Surrogate-model predictions

We ran ML-HSE on La on Al's site next to interstitial Cu in α-Al2O3 (R-3c) (remark: shallow levels aren't counted) and found that its charge-state transition level (+2/+1) referenced to the VBM is 2.81 eV.
We ran ML-estimated HSE on Al$_{Hf}$–Cu$_{i}$ in monoclinic HfO$_{2}$ (remark: shallow levels aren't counted) and found that its charge-state transition level (+1/0) referenced to the VBM is 2.87 eV.